ML-HSE06 predicts that C on O's site in LaB3O6 (C2/c) (remark: further charges may be stable) has a (0/-) level relative to the valence band maximum of 3.36 eV.

ML-r²SCAN+rVV10 with HSE06 band edges predicts that Sr vacancy in Sr2BiYSe5 (Cmc21) (in the growth that favours it most) (remark: further charges may be stable) has an energy of defect formation with the Fermi level at the gap centre of 0.50 eV.

ML-r²SCAN+rVV10 gives bilayer HfSiTe4 (remark: this method failed a lab check) a reversible work of separation per unit interface area of 0.336 J m⁻².

ML-r²SCAN+rVV10 predicts that R-3m AgScO2(0001) on F-43m SiGe(110), fit 2 (remark: this method failed a lab check) has a work of separation (WoS) of 1.99 J m⁻².

ML-HSE06 predicts that the (10-3) facet of HfCuGePbO6 (P21, monoclinic) (from the bulk band edges) has an E_vac − E_VBM of 6.94 eV.

ML-r²SCAN gives ErNiGa2 (Cmcm, orthorhombic) (remark: 4f levels left out) an estimated VBM–CBM gap of 0.00 eV.

ML-r²SCAN predicts that the (010) facet of TbInF4 (Cm, monoclinic) has a surface energy per unit area of 0.30 J m⁻².

ML-r²SCAN predicts that the Nb2Se3/SiGe (110) contact has an interface energy per unit area of 0.98 J m⁻².

ML-r²SCAN predicts that TiWFe4BeSi (R-3) has an estimated VBM–CBM gap of 0.46 eV.

ML-r²SCAN+rVV10 predicts that B-type pentoxide-structured Nb2O5 (110) covered by Zn (0001) (remark: this method failed a lab check) has an interfacial cleavage energy of 0.64 J m⁻².

an ML model of a dielectric-dependent hybrid with spin–orbit coupling gives the SrZrxSn1−xO3 (x = 0.5)–BiAlxY1−xO3 (x = 0.5) heterointerface on a (001) PbSnO3 substrate (remark: this method failed a lab check) a conduction band offset (BiAl0.5Y0.5O3 relative to SrZr0.5Sn0.5O3) of -2.10 eV.

ML-r²SCAN+rVV10 gives CaPb2(BO3)2 (P-3, trigonal) an effective mass (holes) of 2.85 m₀.